Estimates for ideal, clean interfaces

1. I4/mmm Pt₂Si(112)/Pm-3m ThRh₃(110) junction: surrogate r2SCAN+rVV10 work of separation W_sep 4.3 J/m²
2. Pm-3m YMg(110)/Pnma Nb₂C(201) junction: surrogate r2SCAN+rVV10 work of separation W_sep 3.2 J/m²
3. P4₂/nmc HfO₂(001)/R-3m RbDyO₂(0001) junction: surrogate r2SCAN+rVV10 work of separation W_sep 0.3 J/m²